Estimates for ideal, clean interfaces

{"compound": "cubic Laves phase PrPt2(110) covered by hexagonal ZrB2(10-11)", "method": "ML-r²SCAN+rVV10", "work of separation (WoS) [J m-2]": 3.4}
{"compound": "CuZn(110) on FeB-type ZrSi(210)", "method": "ML-r²SCAN+rVV10", "remark": "this method has passed no lab check, and failed one on pairs that react", "interfacial cleavage energy [J m-2]": 2.6}
{"compound": "orthorhombic Cd2GeAs4(100) covered by bcc Mo(111)", "method": "ML-r²SCAN+rVV10", "remark": "this method failed a lab check: work of separation", "work of separation (WoS) [J m-2]": 2.9}
{"compound": "cubic BAs(111)B covered by trigonal HfTe2(0001)", "method": "ML-r²SCAN+rVV10", "remark": "this method failed a lab check: work of separation", "work of separation (WoS) [J m-2]": 0.3}
{"compound": "hexagonal Pm(0001) covered by D0a TaNi3(010)", "method": "ML-r²SCAN+rVV10", "work of separation (WoS) [J m-2]": 3.8}
{"compound": "cubic Mo3Si(100) covered by tetragonal Ta4N5(001)", "method": "ML-r²SCAN+rVV10", "work of separation (WoS) [J m-2]": 3.5}
{"compound": "Im-3m Li(100) on Fm-3m CaS(100)", "method": "ML-r²SCAN+rVV10", "remark": "this method failed a lab check: work of separation", "work of separation (WoS) [J m-2]": 0.6}
{"compound": "rhombohedral Bi2Te2S(0001) covered by trigonal Sb2Te(0001)", "method": "ML-r²SCAN+rVV10", "remark": "this method failed a lab check: work of separation", "work of separation (WoS) [J m-2]": 0.4}
{"compound": "Fd-3m PrPt2(110) on Fm-3m NaCl(110)", "method": "ML-r²SCAN+rVV10", "remark": "this method failed a lab check: work of separation", "work of separation (WoS) [J m-2]": 0.8}
{"compound": "bcc K(100) covered by cubic ZrB12(100)", "method": "ML-r²SCAN+rVV10", "work of separation (WoS) [J m-2]": 1.4}
{"compound": "trigonal La2O2Se(01-11) covered by tetragonal Hf3Si2(100)", "method": "ML-r²SCAN+rVV10", "remark": "this method failed a lab check: work of separation", "work of separation (WoS) [J m-2]": 1.5}
{"compound": "Ga(010) on TiSi2(010) (C49 type)", "method": "ML-r²SCAN+rVV10", "remark": "this method has passed no lab check, and failed one on pairs that react", "interfacial cleavage energy [J m-2]": 2.2}